Q: What does ML-r²SCAN give for Cs7Ba8V7Ga2Se32 (space group P3m1, trigonal)?
A: The optical dielectric constant calculated with r2SCAN is 5.26.

Q: What does ML-r²SCAN give for Rh3Hf on a-ZrO2 (remark: a learned potential made the glass)?
A: The W_sep (unrelaxed) is 2.61 J m⁻².

Task: estimate the ML-r2SCAN with HSE06 band edges result for a vacant Li site in ordered K0.5Li1.5Te (space group C2/m, monoclinic) (remark: further charges may be stable).
Answer: trap level E_t − E_v (0/-1) 0.62 eV

Q: What does ML-r2SCAN+rVV10 give for ZrGe2F8 (space group C2/m, monoclinic)?
A: The electron effective mass m* is 3.2 m0.

Q: What does ML-r²SCAN give for BaPt2S4 (space group P21/m) (remark: without LO-TO splitting)?
A: The maximum zone-center phonon frequency (no LO-TO splitting) is 456 cm⁻¹.

Task: estimate the ML-r2SCAN+rVV10 with HSE06 band edges result for P63/mmc ScAl3C3(0001) on P63/mmc Sc2O2S(0001).
Answer: valence band lineup (film measured from the substrate) 3.08 eV

Q: What does ML-r2SCAN, quasi-harmonic to first order give for Hf3O3N2 (space group Cmcm, orthorhombic)?
A: The r2SCAN-calculated average linear thermal expansivity at T = 300 K is 4.1 ppm/K.

Task: estimate the ML-r²SCAN result for Ti with Rh in solid solution (400 K).
Answer: Gibbs energy of GB segregation -0.51 eV

Q: What does ML-GGA-PBEsol give for CaSc4Cu5 (space group P6_3/mcm, hexagonal)?
A: The room-temperature resistivity is 40.6 uOhm cm.

Q: What does ML-r²SCAN give for AuCrGeS3 (space group Cmcm, orthorhombic)?
A: The predicted E_g is 0.59 eV.

Q: What does ML-r2SCAN+U+rVV10 give for Fr2FeTe6 (space group Fm-3m, cubic)?
A: The predicted E_g is 0.00 eV.

Task: estimate the ML-r2SCAN+rVV10 result for SnSe monolayer on a NbS2 electrode.
Answer: W_ad (unrelaxed) 0.49 J m⁻²

Q: What does ML-r²SCAN give for amorphous As95Sc5 oxide (remark: a learned potential made the glass)?
A: The formation energy is -1.86 eV per atom.

Q: What does ML-r²SCAN give for a neutral vacant Rh site in LaCoRhGa2 (space group P2_1/m, monoclinic) (Rh-rich chemical potentials)?
A: The defect formation enthalpy ΔH_f is 1.74 eV.

Q: What does ML-HSE give for Cu2ZnSiTe2Se2 (100) (space group Fmm2, orthorhombic) (from the bulk band edges)?
A: The ionization potential (IP) is 5.30 eV.

Task: estimate the ML-r²SCAN result for NaMn3B9 (space group P1, triclinic).
Answer: predicted E_g 0.00 eV

Task: estimate the ML-r2SCAN+rVV10 result for RbGaIr3F16 (space group P4/mbm, tetragonal).
Answer: G 19.9 GPa

Task: estimate the ML-r2SCAN+rVV10 with HSE06 band edges result for R-3m LiCoO2(0001) on I-42d CuGaSe2(101).
Answer: valence band lineup (film measured from the substrate) -0.41 eV

Q: What does ML-r2SCAN+U and HSE06 give for La2VNi2F13 (space group P-1, triclinic)?
A: The static ε_r is 8.8.

Task: estimate the ML-r²SCAN result for Sc5Se7 (space group C2/m, monoclinic).
Answer: room-temperature resistivity 82 uOhm cm

Task: estimate the ML-r2SCAN+U result for ZrTiGeO5 (space group C2, monoclinic).
Answer: B_0 91 GPa

Q: What does ML-r2SCAN+rVV10 give for La4RuN (space group C2/m, monoclinic)?
A: The predicted E_g is 0.00 eV.

Q: What does ML-r2SCAN on a learned potential's paths give for O vacancy migration in HfO (space group Fm-3m, cubic) (path: the easiest)?
A: The E_mig is 2.02 eV.

Q: What does ML-r²SCAN give for a dilute solid solution of zinc in A15 W?
A: The ΔH_sol (elemental solute reference) is 0.99 eV.

Q: What does ML-GW (G₀W₀@HSE06) give for Ti5Sb3Te4S2 (space group P-3m1, trigonal)?
A: The predicted E_g is 0.18 eV.

Task: estimate the ML-r2SCAN+rVV10 result for a-Hf–Si–O (25.7 at.% Hf, 7.7 at.% Si and 66.7 at.% O) (remark: a learned potential made the glass).
Answer: modulus of elasticity in tension 126 GPa

Task: estimate the ML-HSE06 with spin–orbit coupling result for the interface of InAsP (68.75% P) with GaAs (substrate: AlAs(001)) (remark: this method failed a lab check).
Answer: conduction band lineup (second layer measured from the first layer) 0.26 eV

Q: What does ML-r2SCAN with HSE06's shift give for amorphous Si70La25Ca5 oxide (remark: a learned potential made the glass; this method failed a lab check)?
A: The predicted E_g (Tauc) is 6.56 eV.

Q: What does ML-r²SCAN give for CsVO3 (space group Pbcm, orthorhombic)?
A: The optical permittivity ε_opt is 3.03.

Q: What does ML-HSE give for SrLa2Ga2ZrN6 (space group Cc, monoclinic)?
A: The predicted E_g is 3.22 eV.

Task: estimate the ML-r2SCAN+rVV10 result for a-Zn–W–In–Ga–O (14.1 at.% Zn, 9.6 at.% W, 7 at.% In, 6.3 at.% Ga and 63 at.% O) (remark: a learned potential made the glass).
Answer: formation energy -1.93 eV per atom

Task: estimate the ML-r²SCAN result for Sr3Pr3Nb2Ga3O17 (space group P-1, triclinic).
Answer: electron effective mass m* 3.2 m0